Calculated results with some random noise added

| Crystal | Space group | System | Functional | Remark | Result |
|---|---|---|---|---|---|
| polar orthorhombic HfO2 | - | C substituting for O and Ti on the Hf sublattice side by side | approximate HSE06 | - | E_B (neutral) 0.95 eV |
| 3C-SiC | F-43m | O_C substitution paired with an O atom occupying a C site | approximate HSE06 | - | binding energy for all-neutral constituents 0.65 eV |
| monoclinic ZrO2 | - | nearest-neighbour configuration of a single O interstitial and an interstitial O atom | approximate HSE06 | O_i–O_i(0) is lower with its parts further apart | binding energy of the neutral pair 0.16 eV |
| Hf0.5Zr0.5O2 in hafnia's polar orthorhombic form, with Hf and Zr in alternate (001) planes | - | 1NN complex of substitutional Y on the Zr site with Ga substituting for Hf | approximate HSE06 | the host may rearrange around Ga_Hf–Y_Zr(+2); the host may rearrange around Ga_Hf(+1); the host may rearrange around Y_Zr(+1) | association energy for Ga_Hf(+1) + Y_Zr(+1) → Ga_Hf–Y_Zr(+2) 1.03 eV |
| sapphire (Al2O3) | - | carbon atom occupying an aluminum site next to a chlorine atom occupying an oxygen site | approximate HSE06 | C_Al–Cl_O can rearrange into a lower defect | binding energy, neutral complex from neutral partners 5.08 eV |
| silicon | - | complex of a vacant Si site and the H interstitial at nearest-neighbour separation | approximate HSE06 | - | binding energy (positive if they attract) (v_Si(0) + H_i(+1) → v_Si–H_i(+1)) 1.87 eV |
| zinc-blende SiGe | - | P on Ge's site next to Sb on Si's site, an ordered alloy | approximate HSE06 | P_Ge–Sb_Si(+2) can rearrange into a lower defect | binding energy associated with P_Ge(+1) + Sb_Si(+1) → P_Ge–Sb_Si(+2) -0.5 eV |
| alpha-GaN | - | first-neighbour pair formed by Mg substituting for Ga and Mn at a site normally held by Ga | approximate HSE06 | - | fixed-charge binding energy for Mg_Ga(-1) + Mn_Ga(-1) → Mg_Ga–Mn_Ga(-2) -0.49 eV |
| rutile GeO2 | P42/mnm | vacancy left by a missing O atom as a nearest neighbour of one N atom in place of a host O atom | approximate HSE06 | N_O–v_O(+4) may not be converged | energy gain upon N_O(+2) + v_O(+2) → N_O–v_O(+4) 0.01 eV |
| c-BN | - | substitutional Si on the B site as a nearest neighbour of Si at a site normally held by B | approximate HSE06 | - | neutral complex dissociation energy 2.45 eV |
| wurtzite AlN | - | Be on Al's site next to C on N's site | approximate HSE06 | Be_Al–C_N(+6) can rearrange into a lower defect; Be_Al–C_N(+6) may not be converged; C_N(+5) may not be converged | binding energy (positive if they attract) (Fermi level at the valence band's top) 4.14 eV |
| bixbyite Sc2O3 | - | Si on Sc's site next to interstitial H | approximate HSE06 | - | pair binding energy (Si_Sc(+1) + H_i(+1) → Si_Sc–H_i(+2)) 0.34 eV |